Estimates for ideal, clean interfaces

P6/mmm YSi2(10-11) on P4/nmm PrOBr(001) was studied in surrogate r2SCAN+rVV10 (remark: this method failed a lab check: work of separation), where its work of separation (WoS) equals 0.3 J/m^2.
Within surrogate r2SCAN+rVV10, P-3m1 Zr5Te6(10-11) on Fm-3m AcH2(110) is found to have a work of separation (WoS) of 1.2 J/m^2.
Within surrogate r2SCAN+rVV10, the Pmmn Cu3Al (100)/R-3m CdCl2 (0001) interface (remark: this method failed a lab check: work of separation) is found to have a work of separation (WoS) of 0.2 J/m^2.
Within surrogate r2SCAN+rVV10, the I4/mmm In (001)/Pca21 HfO2 (100) interface (remark: this method failed a lab check: work of separation) is found to have a work of separation (WoS) of 0.5 J/m^2.
the P-4m2 InGaSb2 (100) [zincblende (110)]/P2/c InNbO4 (110) interface was studied in surrogate r2SCAN+rVV10, where its work of separation (WoS) equals 0.8 J/m^2.
Within surrogate r2SCAN+rVV10, the I4/mmm ZrAl3 (101)/I41md TaAs (101) interface is found to have a work of separation (WoS) of 2.9 J/m^2.
the Pm-3m FeRh (100)/Fd-3m Ti2C (110) interface was studied in surrogate r2SCAN+rVV10, where its work of separation (WoS) equals 4.5 J/m^2.
Within surrogate r2SCAN+rVV10, the Fm-3m Pt (111)/R-3c LaCuO3 (10-14) interface is found to have a work of separation (WoS) of 2 J/m^2.
Within surrogate r2SCAN+rVV10, the Cmcm NaAlF4 (010)/R-3 ZnSnF6 (01-12) interface is found to have a work of separation (WoS) of 0.4 J/m^2.
the Pm-3m TmAu (100)/Fd-3m Bi2Ru2O7 (100) interface was studied in surrogate r2SCAN+rVV10, where its work of separation (WoS) equals 4.5 J/m^2.
the Pnma GdScO3 (100)/Pnma SrSnO3 (001) interface was studied in surrogate r2SCAN+rVV10, where its work of separation (WoS) equals 3 J/m^2.
the Pm-3m Ca3SnO (100)/Fm-3m Mg2Si (110) interface was studied in surrogate r2SCAN+rVV10, where its work of separation (WoS) equals 1 J/m^2.
the Im-3m Nb (110)/Pnma MgB4 (100) interface was studied in surrogate r2SCAN+rVV10 (remark: this method failed a lab check: work of separation), where its work of separation (WoS) equals 3.2 J/m^2.
Within surrogate r2SCAN+rVV10, the Im-3m W (100)/P-3m1 Ta2C (0001) interface is found to have a work of separation (WoS) of 5.7 J/m^2.
the Pm-3n Nb3Sn (100)/Fm-3m CeO2 (110) interface was studied in surrogate r2SCAN+rVV10 (remark: this method failed a lab check: work of separation), where its work of separation (WoS) equals 2.2 J/m^2.
the Pnnm PtGe2 (010)/P63/mmc InSe (0001) interface was studied in surrogate r2SCAN+rVV10 (remark: this method failed a lab check: work of separation), where its work of separation (WoS) equals 0.3 J/m^2.